These calculated values have been blurred a little, so none is exact

Formula, Space group, Case, Functional, Remark, Result
HfO2, Pca21, Sc in place of one Hf atom paired with a vacant O site, approximate HSE06, -, ε(+2/+1) referenced to the valence band edge 0.13 eV
silicon, -, Sn at a site normally held by Si adjacent to Te at a site normally held by Si, approximate HSE06, -, +1/0 ionization level above the VBM 1.1 eV
4H-SiC, -, B_Si substitutional defect and substitutional B on the C site side by side, approximate HSE06, at or just beyond a band edge in HSE06, position of the +1/0 level above the VBM 0.11 eV
GaN, P63mc, "+4 state of Hf interstitial, wurtzite", approximate HSE06, "In r2SCAN a form with the displaced host atom further from the guest, or the host further rearranged, lies up to 0.2 eV below the lowest compact form", migration barrier (within the (0 0 1) plane) 1.86 eV
α-quartz SiO2, P3221, Al_Si-S_O complex, approximate HSE06, -, transition level above valence band (+1/0) 1.97 eV
α-Al2O3, -, Ca on Al's site next to Hf on Al's site, approximate HSE06, -, pair binding energy (Ca_Al(+1) + Hf_Al(+1) → Ca_Al–Hf_Al(+2)) 0.13 eV
monoclinic ZrO2, -, N_O-F_i complex, approximate HSE06, N_O–F_i(0) can rearrange into a lower defect; N_O–F_i can rearrange into a lower defect, 0/-2 thermodynamic level (from VBM) 2.02 eV